Estimated by a model fitted to DFT

Formula  Functional  Remark  Work of separation [J m⁻²]
LaCuO₃(11-20) [R-3c]/IrSi(101) [Pnma] stack  ML-predicted r2SCAN+rVV10  -  3.4
MnBi(10-10) [P6₃/mmc]/TaSe₃(10-1) [P2₁/m] stack  ML-predicted r2SCAN+rVV10  -  0.5
CuAu(101) coating on BaO-terminated cubic perovskite-structured BaSnO₃(001)  ML-predicted r2SCAN+rVV10  this method failed a lab check: a work of adhesion's change between two substrates  0.7
Hf₅Si₃(10-10) [P6₃/mcm]/Cd(0001) [P6₃/mmc] stack  ML-predicted r2SCAN+rVV10  -  2.6